{"formula": "MnScO2N2", "sg": "P6_3/mmc", "xc": "ML-DFT (r2SCAN)", "formation energy [eV/atom]": -1.65}
{"formula": "CaZnN", "sg": "R-3m", "xc": "ML-r²SCAN+rVV10", "formation energy [eV/atom]": -0.69}